Within ML-r2SCAN, rhombohedral Rh$_{4}$AgCrAl$_{5}$Hf$_{4}$ [R-3m] is found to have a DOS at the Fermi level of 0.383 per eV per atom.
Within ML-r2SCAN, trigonal silver niobium sulfide (AgNb$_{4}$S$_{8}$) [P3m1] is found to have a DOS at the Fermi level of 0.434 per eV per atom.